Estimated by a model fitted to DFT

With surrogate HSE06, we obtain for the Li_Hf-O_i complex in polar orthorhombic HfO2 a binding energy at E_F = mid-gap of -0.27 eV.